Machine-learning estimates, not calculations

3C-SiC, Be–B complex (Be_Si–B_Si)
functional: ML-estimated HSE
pairing energy (positive means attraction) for B_Si^{-} + Be_Si^{2-} → (B_Si-Be_Si)^{3-}: -1.04 eV

C [Fd-3m], Re–As complex (Re_C–As_C)
functional: ML-estimated HSE
pairing energy (positive means attraction) for neutral defects: 2.77 eV

ZnTe, Sr–Cu complex (Sr_Zn–Cu_Zn)
functional: ML-predicted HSE
pairing energy (positive means attraction) for Cu_Zn^{-} + Sr_Zn^{0} → (Cu_Zn-Sr_Zn)^{-}: 0.08 eV

rutile GeO2, F–Y complex (F_i–Y_Ge)
functional: ML-HSE
pairing energy (positive means attraction) for Y_Ge^{0} + F_i^{+} → (Y_Ge-F_i)^{+}: 1.16 eV

monoclinic HfO2, Si–Ni complex (Si_Hf–Ni_Hf)
functional: ML-predicted HSE
pairing energy (positive means attraction) for Ni_Hf^{-} + Si_Hf^{0} → (Ni_Hf-Si_Hf)^{-}: 0.67 eV

cassiterite (SnO2), S–Mn complex (S_O–Mn_Sn)
functional: ML-predicted HSE
pairing energy (positive means attraction) for neutral defects: 0.37 eV

wurtzite AlN [P63mc], interstitial Be next to interstitial K
functional: ML-predicted HSE
pairing energy (positive means attraction) for Be_i^{0} + K_i^{+} → (Be_i-K_i)^{+}: 0.47 eV

rutile TiO2, Si–F complex (Si_Ti–F_O)
functional: estimated HSE
pairing energy (positive means attraction) for neutral defects: 0 eV

MgO [Fm-3m], C on O's site next to interstitial Fe
functional: ML-HSE
pairing energy (positive means attraction) for C_O^{2-} + Fe_i^{0} → (C_O-Fe_i)^{2-}: 0.78 eV

2H-MoS2 [P63/mmc], C on S's site next to interstitial N
functional: ML-predicted HSE
pairing energy (positive means attraction) for C_S^{0} + N_i^{0} → (C_S-N_i)^{0}: 2.19 eV

baddeleyite (ZrO2), Zr–H complex (Zr_i–H_i)
functional: ML-HSE
pairing energy (positive means attraction) for H_i^{-} + Zr_i^{+} → (H_i-Zr_i)^{0}: 1.06 eV

sinoite (Si2N2O), H–Zn complex (H_i–Zn_Si)
functional: ML-estimated HSE
pairing energy (positive means attraction) for Zn_Si^{-} + H_i^{+} → (Zn_Si-H_i)^{0}: 1.7 eV

sphalerite (ZnS), Mg–F complex (Mg_Zn–F_S)
functional: estimated HSE
pairing energy (positive means attraction) for neutral defects: 0.48 eV

wurtzite GaN [P63mc], Re on Ga's site next to Y on Ga's site
functional: estimated HSE
pairing energy (positive means attraction) for Fermi energy at the valence band edge: 0.07 eV

theta-Al2O3, Zn–P complex (Zn_Al–P_Al)
functional: ML-predicted HSE
pairing energy (positive means attraction) for P_Al^{2+} + Zn_Al^{-} → (P_Al-Zn_Al)^{+}: 1.21 eV

CuAu-I ordered InGaAs2 [P-4m2], Sr–Hf complex (Sr_Ga–Hf_In), ordered alloy structure
functional: ML-HSE
pairing energy (positive means attraction) for Hf_In^{+} + Sr_Ga^{-} → (Hf_In-Sr_Ga)^{0}: 0.35 eV

Si, Ni–Cr complex (Ni_i–Cr_i)
functional: ML-predicted HSE
pairing energy (positive means attraction) for Cr_i^{0} + Ni_i^{0} → (Cr_i-Ni_i)^{0}: 0.3 eV

rhombohedral LaAlO3, Sn–In complex (Sn_Al–In_La)
functional: surrogate HSE
pairing energy (positive means attraction) for In_La^{0} + Sn_Al^{0} → (In_La-Sn_Al)^{0}: 0.22 eV

cubic BAs [F-43m], Te on As's site next to Y on B's site
functional: ML-HSE
pairing energy (positive means attraction) for Te_As^{+} + Y_B^{0} → (Te_As-Y_B)^{+}: 0.06 eV

bixbyite In2O3 [Ia-3], K–C complex (K_In–C_O)
functional: ML-estimated HSE
pairing energy (positive means attraction) for Fermi energy at the conduction band edge: 2.75 eV